Approximate values from a learned model (not simulated directly)

With ML-r2SCAN+rVV10, against HSE06's band edges, we obtain for strontium substituting for cadmium in MgCdTe2 (space group P-4m2) a deepest defect level measured from the nearest band edge of 0.356 eV.
Calculations on arsenic substituting for selenium in Na3GaSe3 (space group P21/c) with ML-r2SCAN+rVV10, against HSE06's band edges yield a deepest defect level measured from the nearest band edge of 1.38 eV.
With ML-r2SCAN, against HSE06's band edges, we obtain for the hydrogen interstitial in Al4BiSb3 (space group I-42m) a deepest defect level measured from the nearest band edge of 0.478 eV.
With ML-r2SCAN, against HSE06's band edges, we obtain for the iron interstitial in Mg2AsN3 (space group Cmc21) a deepest defect level measured from the nearest band edge of 1.59 eV.